Estimated by a model fitted to DFT

## theta-Al2O3, Sb on the Al sublattice as a nearest neighbour of a single Hf atom replacing Al
ML-HSE06 results
binding energy associated with Hf_Al(-1) + Sb_Al(-1) → Hf_Al–Sb_Al(-2): 1.07 eV

## 4H-carborundum, complex formed by an As-for-C substitution and a vanadium interstitial
ML-predicted HSE06 results
remark: shallow levels aren't counted
trap level Et − Ev (2+/+): 1.87 eV

## HfO2, -1 state of the Mn_Hf-V_Hf pair, polar orthorhombic
estimated HSE06 results
diffusion barrier: 2.85 eV

## ZrO2, interstitial Fe, q = +2, monoclinic
ML-estimated r2SCAN results
energy barrier for diffusion (excluding formation): 3.03 eV

## alpha-GaN, complex of substitutional C on the Ga sublattice and a K_i interstitial
ML-HSE06 results
binding energy (positive if they attract) (Fermi level at mid-gap): 0.29 eV